A fitted model's guesses for materials that may not exist (not first-principles results)

Calculations on a H monovacancy (VH) in Sn6H3F2OTl (P21/c) with ML-DFT-HSE06 (remark: further charges may be stable) yield an acceptor level (0/-1) above E_v of 0.74 eV. With ML-r2SCAN with HSE06 band edges, we obtain for Pd on the Mg site (PdMg) in ordered Mg0.25Zn0.75O (P-43m) (remark: further charges may be stable) an acceptor level (0/-1) above E_v of 3.08 eV. Calculations on Cr on the Sb site (CrSb) in SbO(AsO4) (P212121) with ML-DFT-HSE06 (remark: further charges may be stable) yield an acceptor level (0/-1) above E_v of 2.31 eV. With ML-DFT-HSE06, we obtain for As on the Te site (AsTe) in CaLaSbTe (R3m) (remark: further charges may be stable) an acceptor level (0/-1) above E_v of 0.00 eV. Calculations on S vacancy in Ag2WS4 (I-42m) with ML-r2SCAN+rVV10 with HSE06 band edges (remark: further charges may be stable) yield an acceptor level (0/-1) above E_v of 2.13 eV. Calculations on S vacancy in CaGa2S4 (Fddd) with ML-DFT-HSE06 (remark: further charges may be stable) yield an acceptor level (0/-1) above E_v of 3.13 eV. With ML-r2SCAN+rVV10 with HSE06 band edges, we obtain for Ru on the Te site (RuTe) in Ga2Te5 (Cmc21) (remark: further charges may be stable) an acceptor level (0/-1) above E_v of 0.53 eV. Calculations on an Ag monovacancy (VAg) in Ag6As4S9 (P1) with ML-DFT-HSE06 (remark: further charges may be stable) yield an acceptor level (0/-1) above E_v of 0.08 eV.